# Values estimated by a neural network for possibly hypothetical materials

compound; space group; system; functional; remark; result
monoclinic NiBa2O3; #15; migration of the Ni vacancy, ion charge: 2, path: the easiest; ML-r2SCAN on a learned potential's paths; -; migration barrier Em 2.26 eV
monoclinic Fe2CBrCl; #6; -; ML-r2SCAN+rVV10; -; enthalpy of formation -0.30 eV atom⁻¹
cubic Al3La; #221; migration of the Al vacancy, path: the easiest; ML-r2SCAN on a learned potential's paths; -; migration barrier Em 0.77 eV
monolayer HfS2 contacted by Au(111); -; -; ML-r2SCAN+rVV10 with HSE06 band edges; this method failed a lab check; n-type barrier height 0.31 eV
cubic TiC; #225; migration of the C vacancy, path: the easiest; ML-r2SCAN on a learned potential's paths; -; migration barrier Em 4.39 eV
tetragonal Zn2NI(110) surface; #122; -; ML-r2SCAN; -; γ_surf 0.55 J/m2
pyrochlore Ti2Yb2O7(331) surface; -; -; ML-r2SCAN; -; γ_surf 1.30 J/m2
orthorhombic Si4PtZn; #65; -; ML-r2SCAN; -; enthalpy of formation -0.11 eV atom⁻¹